Estimates, from a fitted model

compound | ML-estimated volume per atom [Å^3]
CuO4N2 = 12.5
Co2Cu8As4O21 = 12.0
TiOs3P (space group #129) = 13.8
HZnGd3O6 = 12.4
C6H4Cl5NOSe2 = 16.5
Ce2Mn3Rb9P7 = 31
GeAg2BeS4 = 19.6
CaB2Ni2 = 12.6